# Predictions of a model fitted to DFT for real and hypothetical materials

ML-r²SCAN run on Mn₃Al₂B₄ [Immm, no. 71] finished: K_0 = 170 GPa
ML-r2SCAN+U run on beta-CuB₄O₇ finished: estimated E_gap = 2.42 eV
ML-HSE06 on a learned potential's paths run on Zn₈Se₇O [F4̄3m, no. 216], migration of the zinc vacancy, ion charge: 2, path: the easiest finished: migration energy = 0.94 eV
ML-r²SCAN run on Sr₅Tl₆O₁₄(112̄0) surface [P3₁, no. 144] finished: ionization energy = 4.90 eV
ML-r²SCAN run on Nb₇C₃N₆(0001) surface [P3̄1m, no. 162] finished: surface energy γ = 0.83 J/m2
ML-r²SCAN run on Y₂CoFeZn [I4mm, no. 107] finished: shear modulus of elasticity = 30.5 GPa
ML-r2SCAN with HSE06 band edges run on MgCd₂S₃ [Fdd2, no. 43], sulfur-on-cadmium antisite (S(Cd)), in the growth regime where the defect forms most readily (remark: further charges may be stable) finished: formation energy (E_F = E_g/2) = 2.20 eV
ML-r2SCAN+rVV10 with HSE06 band edges run on Fm-3m NbN(100) on P63mc GaN(11-20) (remark: this method failed a lab check) finished: Φ_Bn = 0.93 eV